Estimated by a model fitted to DFT

monoclinic HfO2, W-K pair (W_Hf–K_i)
functional: surrogate HSE06 hybrid DFT
pair binding energy for W_Hf[0] + K_i[+1] → (W_Hf–K_i)[+1] (energy released on pairing): 0.17 eV